Wherever a method is named below, the value is a machine-learned estimate of what it would give, not a calculation or measurement. Some random noise has been added.

[surrogate r²SCAN] The minimum segregation energy (interface minus semiconductor interior, at the most favourable site) for an interstitial vanadium atom where Sn (white tin) meets Si(111) (remark: an idealized interface) is -1.0 eV.
The surrogate HSE06 E_bind (neutral defects, positive = bound) for a N interstitial defect neighboring a W interstitial defect in zincblende Si0.5Ge0.5 (F-43m, No. 216, compositionally ordered alloy) is 1.6 eV.
For the bulk-to-interface segregation energy for Te on a host lattice site at the plane of contact between Pt₃In (relaxed from COD 9009698) and Si(110) (remark: an idealized interface), the surrogate r²SCAN value is about -2.06 eV.
Based on surrogate r²SCAN, the bulk-to-interface segregation energy for one Zn atom in place of a host Si atom sitting between the Zr₂Si film and the Si(111) surface (remark: an idealized interface) is estimated at -1.55 eV.
Property: pair binding energy for neutral pair from neutral constituents (positive means attraction); system: arsenic substituting for oxygen complexed with nitrogen substituting for oxygen in ferroelectric orthorhombic hafnia; surrogate HSE06 value: about 1.26 eV.
The surrogate r2SCAN+rVV10 prediction for the relaxed adhesion energy (work per area to split the interface, minimized over which surface keeps the impurity) of the Ag(111)-on-rock salt-type TaN(001) interface carrying 5.7 S atoms per square nanometre (remark: this method has passed no lab check, and failed one on pairs that react) is 1.0 J/m².
As for Bi on O's site next to P on N's site in Si2N2O (Cmc21), the binding energy Eb for neutral defects (positive if bound) with surrogate HSE06 comes out at 0.1 eV.
[surrogate r²SCAN] The segregation energy for the LaCu₂ (relaxed from COD 1524225)/Si(111) heterointerface hosting Sn on the Si sublattice (remark: an idealized interface) is -0.3 eV.
Our surrogate r²SCAN estimate of the solute segregation energy (energy with the dopant at its preferred interface site less that with it in the semiconductor) for an extra Ta atom between lattice sites at the interface between MoN and Si(001) (remark: an idealized interface) is -2.75 eV.
For the Ag_Sn–Ti_i complex in tetragonal stannous oxide, the binding energy Eb (neutral defects, isolated defects minus complex) at the surrogate HSE06 level of theory is 2.62 eV.
At the surrogate r²SCAN level, the relaxed separation work (lower of the values for leaving the impurity on the film or on the substrate) for LaB₆(111) covered first with Cl at an areal density of 8.7 nm^-2 and then with Pb(001) (remark: not checked against measurements) is 0.4 J/m².
Question: For LaIr₂ on Si(110) with one Hf atom in an interstitial position at the interface (remark: an idealized interface), what is the dopant segregation energy (positive if the dopant prefers the semiconductor interior to every interface site) in surrogate r²SCAN? Answer: -2.8 eV.
We report the surrogate HSE06 complex binding energy (neutral pair from neutral constituents, energy released on pairing) for the cobalt interstitial paired with the oxygen interstitial in 2H-tungsten(IV) selenide as 0.7 eV.
Applied to the Ag(001)/CoSi₂(111) boundary decorated with S at a coverage of 0.42 ML (remark: this method has passed no lab check, and failed one on pairs that react), surrogate r2SCAN+rVV10 gives the work of separation (relaxed separated slabs minus the joined interface, per unit area, with the impurity on its preferred side) as 1.1 J/m².
Modelling the Zr_i-Zr_Ge associate in α-Ge with surrogate HSE06, one finds that the binding energy of the complex for neutral pair from neutral constituents (positive means attraction) is 2.2 eV.
The surrogate r²SCAN data give the work of separation for the Bi(0001)/VC(001) boundary decorated with P at an areal density of 4.9 nm^-2 (remark: not checked against measurements) as 0.0 J/m².
The predicted E_b for neutral pair from neutral constituents (positive means attraction) for an iron interstitial defect paired with a magnesium substitutional on tin in cassiterite (stannic oxide), using surrogate HSE06, is about 4.4 eV.
In the surrogate HSE06 description of a Sb-on-Ge substitution adjacent to Cu at an interstitial site in zinc-blende Si0.5Ge0.5 (long-range-ordered alloy), the E_bind for neutral pair from neutral constituents (energy released on pairing) is 0.36 eV.
